{"compound": "TlAs₄O₆Br", "space_group": "P6/mmm", "method": "ML-r²SCAN", "predicted smallest direct gap [eV]": 3.93}
{"compound": "Ca₂SeCl₂", "space_group": "P3̄m1", "method": "ML-r2SCAN+rVV10", "predicted smallest direct gap [eV]": 4.35}